Learned estimates of DFT results for materials that may not exist (not first-principles results)

With ML-r2SCAN, we obtain for AsCdP (100) (#33) an ionization potential of 4.79 eV.

With ML-r2SCAN+rVV10, we obtain for the (411) facet of hafnium tetrachloride (HfCl₄) (#13) an ionization potential of 8.27 eV.

Calculations on the (101̄0) facet of strontium orthosilicate (Sr₂SiO₄) (#189) with ML-r2SCAN yield an ionization potential of 4.58 eV.

Calculations on GaPTe (001) (#62) with ML-r2SCAN+rVV10 yield an ionization potential of 4.91 eV.